Estimates for ideal, clean interfaces

With ML-r2SCAN+rVV10, we obtain for I-4 Ni3P(110) on R-3m TlBiS2(10-14) (remark: this method failed a lab check: work of separation) a work of interfacial separation of 1.35 J m⁻². With ML-r2SCAN+rVV10, we obtain for P42/mnm Ti2N(210) on Fddd RuAl2(111) (remark: this method failed a lab check: work of separation) a work of interfacial separation of 3.14 J m⁻². With ML-r2SCAN+rVV10, we obtain for P63/mmc Sr(0001) on P63/mmc Cr2AlC(0001) a work of interfacial separation of 2.1 J m⁻². With ML-r2SCAN+rVV10, we obtain for P63/mmc V2GaC(0001) on Fm-3m Rb2Se(111) (remark: this method failed a lab check: work of separation) a work of interfacial separation of 0.53 J m⁻². Calculations on P6/mmm SrAg5(11-21) on I4/mcm TiSb2(112) with ML-r2SCAN+rVV10 yield a work of interfacial separation of 1.76 J m⁻². Calculations on P6/mmm LaGa2(0001) on P-6m2 GaSe(0001) with ML-r2SCAN+rVV10 (remark: this method failed a lab check: work of separation) yield a work of interfacial separation of 1.41 J m⁻². With ML-r2SCAN+rVV10, we obtain for perovskite Ti3AlC (100) on top of cubic TiRu (100) a work of interfacial separation of 6.19 J m⁻². Calculations on orthorhombic SiSe2 (010) on top of tetragonal K2UO4 (001) with ML-r2SCAN+rVV10 yield a work of interfacial separation of 0.2 J m⁻². With ML-r2SCAN+rVV10, we obtain for Fd-3m SrPd2(111) on P63/mmc Ti2InN(0001) a work of interfacial separation of 2.72 J m⁻². With ML-r2SCAN+rVV10, we obtain for trigonal MgI2 (0001) on top of monoclinic HfSe3 (10-1) a work of interfacial separation of 0.22 J m⁻². Calculations on the Zn (0001)/N-terminated Ta2N (−12−11) interface with ML-r2SCAN+rVV10 (remark: this method has passed no lab check, and failed one on pairs that react) yield a work of separation (WoS) of 2.08 J m⁻². Calculations on I4/mcm Mo5Ge3(110) on Fddd TiSi2(010) with ML-r2SCAN+rVV10 yield a work of interfacial separation of 3.69 J m⁻². With ML-r2SCAN+rVV10, we obtain for Pm-3m LaCd(100) on Fm-3m LiCl(100) (remark: this method failed a lab check: work of separation) a work of interfacial separation of 0.46 J m⁻². Calculations on cubic InSb (111)A on top of tetragonal BaTe3 (100) with ML-r2SCAN+rVV10 yield a work of interfacial separation of 0.87 J m⁻². Calculations on cubic Nb3Pt (110) on top of orthorhombic In4Te3 (010) with ML-r2SCAN+rVV10 (remark: this method failed a lab check: work of separation) yield a work of interfacial separation of 1.73 J m⁻². With ML-r2SCAN+rVV10, we obtain for R-3m Bi(0001) on Fd-3m Si(110) (remark: this method failed a lab check: work of separation) a work of interfacial separation of 0.98 J m⁻². With ML-r2SCAN+rVV10, we obtain for cubic V3Si (100) on top of α2-Ti3Al (10-10) a work of interfacial separation of 4.62 J m⁻². Calculations on tetragonal Sn (101) on top of cubic Tm2O3 (110) with ML-r2SCAN+rVV10 (remark: this method failed a lab check: work of separation) yield a work of interfacial separation of 1.04 J m⁻². With ML-r2SCAN+rVV10, we obtain for cubic Co2MnGa (110) on top of L12 CuAu3 (110) a work of interfacial separation of 3.24 J m⁻². With ML-r2SCAN+rVV10, we obtain for Fd-3m Pd13Te3(111) on Fm-3m ScB12(111) a work of interfacial separation of 3.5 J m⁻². Calculations on C2/m NbAs2(20-1) on R-3m TlBiS2(0001) with ML-r2SCAN+rVV10 (remark: this method failed a lab check: work of separation) yield a work of interfacial separation of 0.54 J m⁻². Calculations on L12 CuAu3 (100) on top of monoclinic Ga2Se3 (010) with ML-r2SCAN+rVV10 (remark: this method failed a lab check: work of separation) yield a work of interfacial separation of 1.26 J m⁻². Calculations on orthorhombic CuTe (001) on top of cubic Co2MnGa (100) with ML-r2SCAN+rVV10 yield a work of interfacial separation of 1.59 J m⁻². Calculations on orthorhombic ScGe (010) on top of tetragonal KN3 (001) with ML-r2SCAN+rVV10 (remark: this method failed a lab check: work of separation) yield a work of interfacial separation of 0.71 J m⁻². With ML-r2SCAN+rVV10, we obtain for P6/mmm BaAg5(10-10) on Fm-3m Au(100) a work of interfacial separation of 2.23 J m⁻². With ML-r2SCAN+rVV10, we obtain for fluorite CaF2 (110) on top of orthorhombic NdGaO3 (001) a work of interfacial separation of 1.26 J m⁻². With ML-r2SCAN+rVV10, we obtain for Ia-3 Dy2O3(110) on P21/c Sr2B2O5(001) a work of interfacial separation of 2.01 J m⁻². Calculations on I4/mmm Hf3Te2(001) on Pm-3n Nb3Sn(110) with ML-r2SCAN+rVV10 yield a work of interfacial separation of 1.64 J m⁻². Calculations on cubic LaS (100) on top of TiO2 (100) [P4_2/mnm] with ML-r2SCAN+rVV10 (remark: this method failed a lab check: work of separation) yield a work of interfacial separation of 1.55 J m⁻². With ML-r2SCAN+rVV10, we obtain for cubic ZrC (100) on top of hexagonal Nb3S4 (10-10) a work of interfacial separation of 1.81 J m⁻². With ML-r2SCAN+rVV10, we obtain for marcasite-type CuSe2 (010) on top of cubic CdS (110) (remark: this method failed a lab check: work of separation) a work of interfacial separation of 0.31 J m⁻². Calculations on L21 Co2MnAl (100) on top of bcc Ta (100) with ML-r2SCAN+rVV10 yield a work of interfacial separation of 4.53 J m⁻².